* triclinic Ti₅W₃CN₇ (#1), neutral missing N atom (v_N), at the N-rich extreme: ML-DFT-r2SCAN formation energy 1.24 eV
* tetragonal HfNbSi₂SbS (#129), neutral missing Nb atom (v_Nb), at the Nb-rich extreme: ML-DFT-r2SCAN formation energy 3.47 eV
* Na3LiBi4Se8 (R-3m), neutral Se vacancy, Se-rich: ML-r2SCAN+rVV10 formation energy 2.26 eV
* rhombohedral HoB₃O₆ (#148), neutral missing O atom (v_O), at the O-rich extreme: ML-DFT-r2SCAN formation energy 6.19 eV
* tetragonal intermetallic Pr₂Pd₂Pb (#127), neutral missing Pr atom (v_Pr), at the Pr-rich extreme: ML-DFT-PBEsol formation energy 3.25 eV
* orthorhombic strontium hafnium tin sulfide SrHfSnS₅ (#55), neutral missing Hf atom (v_Hf), at the Hf-rich extreme: ML-r2SCAN+rVV10 formation energy 7.59 eV
* tetragonal sodium indium gallium telluride Na₂InGaTe₄ (#82), neutral missing Te atom (v_Te), at the Te-rich extreme: ML-r2SCAN+rVV10 formation energy 2.08 eV
* cubic triberyllium dinitride (#206), neutral missing N atom (v_N), at the N-rich extreme: ML-DFT-r2SCAN formation energy 5.96 eV
* rhombohedral SrHf₃C₂N₂ (#166), neutral missing N atom (v_N), at the N-rich extreme: ML-DFT-r2SCAN formation energy 3.27 eV
* monoclinic copper gallium magnesium oxide Cu₂GaMg₂O (#9), neutral missing Cu atom (v_Cu), at the Cu-rich extreme: ML-DFT-r2SCAN formation energy 0.47 eV
* cubic beryllium cadmium selenide BeCd₃Se₄ (#215), neutral missing Cd atom (v_Cd), at the Cd-rich extreme: ML-r2SCAN+rVV10 formation energy 3.54 eV
* tetragonal manganese silicide Mn₄Si₇ (#116), neutral missing Mn atom (v_Mn), at the Mn-rich extreme: ML-DFT-r2SCAN formation energy 2.51 eV